Surrogate-model predictions

The (P_O + La_Hf) complex in hafnium(IV) oxide (HfO2) (space group Pca21) was studied in estimated HSE06, where its binding energy (positive if they attract) (La_Hf(-1) + P_O(+1) → La_Hf–P_O(0)) equals 0.62 eV.